These calculated values have been blurred a little, so none is exact

formula; symmetry; system; method; remark; result
HZO (HfZrO4); Pc, No. 7; point defect Ta_Hf, an ordered alloy; approximate hybrid DFT (HSE06); -; ε(0/1-) − Ev 5.03 eV
monoclinic gallium(III) oxide; -; C_O-C_O complex; approximate hybrid DFT (HSE06); "C_O–C_O(+4) may not be converged; the host may rearrange around C_O–C_O(+4)"; Ec − ε(4+/2+) 2.47 eV